Surrogate-model predictions

At the ML-predicted r²SCAN+rVV10 level, CaGe<sub>2</sub>O<sub>5</sub>(010) with a NbRh<sub>3</sub>(100) overlayer (remark: this method failed a lab check: work of separation) shows a separation work of 2.09 J m-2. According to ML-predicted r²SCAN+rVV10, Pm-3m LaPb3(110) on Fd-3m C(110) (remark: this method failed a lab check: work of separation) has a separation work of 2.48 J m-2. At the ML-predicted r²SCAN+rVV10 level, trigonal La<sub>2</sub>O<sub>3</sub>(01-11) with a WB(001) overlayer (remark: this method failed a lab check: work of separation) shows a separation work of 1.31 J m-2. At the ML-predicted r²SCAN+rVV10 level, trigonal SiO<sub>2</sub>(10-11) with a MgF<sub>2</sub>(100) overlayer shows a separation work of 1.66 J m-2. At the ML-predicted r²SCAN+rVV10 level, BaMoO<sub>3</sub>(100) with a BaNb<sub>7</sub>O<sub>9</sub>(001) overlayer shows a separation work of 2.89 J m-2. According to ML-predicted r²SCAN+rVV10, Ba<sub>3</sub>SnO(111) with a PtIn<sub>2</sub>(111) overlayer has a separation work of 1.58 J m-2. At the ML-predicted r²SCAN+rVV10 level, Cmc21 WP2(021) on I-42d CuGaS2(101) (remark: this method failed a lab check: work of separation) shows a separation work of 0.88 J m-2. According to ML-predicted r²SCAN+rVV10, SnS<sub>2</sub>(0001) with a BaAg<sub>2</sub>(112) overlayer (remark: this method failed a lab check: work of separation) has a separation work of 1.08 J m-2. According to ML-predicted r²SCAN+rVV10, Bi<sub>2</sub>O<sub>3</sub>(10-1) with a Ge<sub>4</sub>As<sub>2</sub>Te<sub>7</sub>(0001) overlayer has a separation work of 0.22 J m-2. According to ML-predicted r²SCAN+rVV10, La<sub>2</sub>GeI<sub>2</sub>(0001) with a SrTl(110) overlayer (remark: this method failed a lab check: work of separation) has a separation work of 0.49 J m-2. According to ML-predicted r²SCAN+rVV10, Mo<sub>3</sub>Ga(110) with an AlB2-type YSi<sub>2</sub>(11-20) overlayer has a separation work of 4.07 J m-2. According to ML-predicted r²SCAN+rVV10, SrSiO<sub>3</sub>(100) with a PtSi(100) overlayer (remark: this method failed a lab check: work of separation) has a separation work of 1.26 J m-2.